- NbNi₃–H-terminated diamond(001) interface: ML-r2SCAN with HSE06 band edges (remark: this method failed a lab check) n-type SBH 4.72 eV
- RhSn2 on AlN(10-10): ML-r2SCAN with HSE06 band edges (remark: this method failed a lab check) n-type SBH 2.93 eV
- ScSi–ZnO(0001̄) interface: ML-r2SCAN with HSE06 band edges (remark: this method failed a lab check) n-type SBH -0.02 eV
- TiGa₃–Cd₂SeTe(110) interface: ML-r2SCAN with HSE06 band edges (remark: this method failed a lab check) n-type SBH -0.13 eV